Machine-learning estimates, not calculations

P-6m2 WC(11-20) on Pnma LaRhO3(110) was studied in ML-estimated r²SCAN+rVV10 (remark: this method failed a lab check: work of separation), where its interfacial work of separation equals 4 J/m².
P-3m1 Co2AlSi2(11-20) on Im-3m K(110) was studied in ML-estimated r²SCAN+rVV10, where its interfacial work of separation equals 1.12 J/m².
a film of orthorhombic Ca₂Sn(100) on tetragonal Sr₄As₂O(001) was studied in ML-estimated r²SCAN+rVV10, where its interfacial work of separation equals 1.27 J/m².
Within ML-estimated r²SCAN+rVV10, a film of tetragonal Ga₂Te₅(100) on trigonal AgScSe₂(101̄0) is found to have an interfacial work of separation of 0.29 J/m².
a film of cubic NiMnSb(100) on rhombohedral PdCoO₂(011̄2) was studied in ML-estimated r²SCAN+rVV10, where its interfacial work of separation equals 2.64 J/m².
Within ML-estimated r²SCAN+rVV10, a film of rock-salt TbAs(100) on spinel ZnRh₂O₄(100) (remark: this method failed a lab check: work of separation) is found to have an interfacial work of separation of 3.01 J/m².
a film of bcc Na(111) on marcasite-type NiSb₂(010) was studied in ML-estimated r²SCAN+rVV10, where its interfacial work of separation equals 1.46 J/m².
a film of cubic RbCl(100) on fluorite ThO₂(111) was studied in ML-estimated r²SCAN+rVV10, where its interfacial work of separation equals 0.36 J/m².